Estimates, from a fitted model

Table. ML-estimated lattice constant a [Å].
Ag0.93Sn0.07 (No. 194) 7.14
Au2Ce2Mg (No. 127) 7.87
Na3NiH5 (No. 130) 6.69
PbHSb (No. 129) 4.579
InB(FeO3)2 (No. 185) 6.41
FeTe0.81S0.19 (P4/nmm) 3.924
LaCuZnSi2 (P3m1) 4.210
Re0.94Ru0.06 (No. 194) 2.965
Os0.7Ru0.3 (No. 194) 2.727
NaPrO2 (No. 166) 3.809
Ca3Ge (No. 221) 6.287
CaNaH3Pd (No. 194) 5.166
TbPdMn (F-43m) 7.18
Cu0.477Ag0.053Fe0.54Cr2.05Se4 (No. 227) 10.28
PrCdP2Ag (P-3m1) 4.288
VNiPt2 (No. 166) 3.509
NiSn2(CN)6 (No. 147) 7.47
Ba2LaTaO6 (No. 225) 7.16
CoTa1.96Nb0.04O6 (No. 136) 4.722
TlNdS2 (No. 166) 4.125
Tl2GeF6 (P-3m1) 6.95
LiMn1.91Fe0.09O4 (No. 227) 8.47
Ti1.15Zr3.85Sn3 (No. 193) 8.41
Na2Yb2Ti3O10 (No. 139) 4.407
Sr(AlZn)2 (No. 139) 4.250
TiNi0.924SnAu0.1 (No. 216) 6.221
Ti4.984Mn0.08Si2.464Al0.472 (No. 193) 7.82
Zr4Mo2N (No. 227) 11.75
Na3BeF5 (P4/ncc) 8.46
Cu0.81Zn0.19Cr2Se4 (Fd-3m) 10.92
YbFe3S4 (No. 223) 5.780
CsDySe2 (No. 166) 4.237